{"formula": "ZrNbSi", "sg": "Pnma", "case": "(101) face", "xc": "ML-r2SCAN meta-GGA", "work function Φ [eV]": 3.73}
{"formula": "AuHfN", "sg": "I4/mmm", "case": "point defect Va_{Au}^0, Au-rich conditions", "xc": "ML-r2SCAN meta-GGA", "defect formation energy [eV]": 0.61}
{"formula": "Li3Ga3Sn", "sg": "P-4m2", "xc": "ML-r2SCAN meta-GGA", "bulk modulus B0 [GPa]": 48.8}
{"formula": "hexagonal WC (10-10) on top of NaCl-type HoN (100)", "xc": "ML-r2SCAN+rVV10", "remark": "this method failed a lab check", "ideal work of separation (W_sep) [J m⁻²]": 1.39}